By comparison, the ML-estimated band gap of InTiO3 is 2.08 eV.
By comparison, the ML-estimated elastic constant C11 of Fe0.27Ni0.73 is 250 GPa.
By comparison, the ML-estimated lattice constant a of BaTi0.8Ge0.2O3 (P4mm) is 4.26 Å.
By comparison, the ML-estimated Debye temperature of I4/mmm Na2Mg5Sn3 is 240 K.